{"compound": "Lu2Ti4O11", "space_group": "C2/c", "system": "Ag on Lu's site", "method": "ML-DD-RSH-CAM", "remark": "further charges may be stable", "E(1+/0) - E_VBM [eV]": 1.4}
{"compound": "amorphous Zn-Si-W-O (cation ratio Zn:Si:W = 60:26:14)", "method": "ML-r²SCAN with HSE06's shift", "remark": "a learned potential made the glass; this method failed a lab check", "estimated Tauc gap [eV]": 4.1}
{"compound": "InGa3S5", "space_group": "C2", "system": "(010) surface", "method": "ML-r²SCAN+rVV10", "surface energy σ [J/m^2]": 0.5}
{"compound": "AgSb0.75Ta0.25O3/PbTiO3 heterostructure, (001) orientation, at the in-plane lattice constant of SrTiO3", "method": "an ML model of a dielectric-dependent hybrid+SOC", "remark": "this method failed a lab check", "valence band lineup (first layer measured from the second layer) [eV]": -0.7}
{"compound": "amorphous SiO2/HfO2 with an oxide layer of 50% B and 50% Mo", "method": "ML-DFT (r2SCAN)", "remark": "a learned potential made the glass; this method failed a lab check; the HfO2 is largely crystalline", "ΔVT [V]": -0.22}
{"compound": "CsLa3F10", "space_group": "Fm-3m", "system": "at 300 K", "method": "ML-DFT (r2SCAN)", "monoisotopic lattice thermal conductivity [W m-1 K-1]": 2.3}
{"compound": "amorphous Y33.2Al12.3O27.3N27.3", "method": "ML-r²SCAN+rVV10", "remark": "a learned potential made the glass", "ρ [g/cm3]": 4.7}
{"compound": "cubic Sn", "space_group": "#227", "system": "dilute-limit Sc incorporation", "method": "ML-DFT (r2SCAN)", "dissolution energy from the elemental solute [eV]": 0.5}